Estimated by a model fitted to DFT

compound & space group & case & method & remark & result \\
\hline
monoclinic HfO2 & P21/c & Y on Hf's site next to interstitial Li & surrogate HSE06 & shallow levels aren't counted & (−/2−) charge transition level above the VBM 5.6 eV \\
cubic GaSb & - & La-H pair (La_Ga–H_i) & ML-predicted HSE06 & shallow levels aren't counted & (+/−) charge transition level above the VBM 0.51 eV \\
zinc-blende GaP & - & Mn-H pair (Mn_Ga–H_i) & estimated HSE06 & shallow levels aren't counted & (+/0) charge transition level above the VBM 0.15 eV \\
diamond cubic Si & Fd-3m & H-Na pair (H_i–Na_i) & estimated HSE06 & shallow levels aren't counted & (2+/0) charge transition level above the VBM 0.14 eV \\
cubic In2O3 & - & Y-Zn pair (Y_In–Zn_In) & ML-predicted HSE06 & shallow levels aren't counted & (+/0) charge transition level above the VBM 0.59 eV \\
antiferrodistortive O3SrTi & - & Mo-Na pair (Mo_Sr–Na_Sr) & estimated HSE06 & shallow levels aren't counted & (3+/2+) charge transition level above the VBM 1.34 eV \\
rutile O2Sn & - & La-N pair (La_Sn–N_i) & ML-HSE06 & shallow levels aren't counted & (+/0) charge transition level above the VBM 1.77 eV \\
θ-Al2O3 & C2/m & B-Zr pair (B_Al–Zr_Al) & ML-predicted HSE06 & shallow levels aren't counted & (0/−) charge transition level above the VBM 5.62 eV \\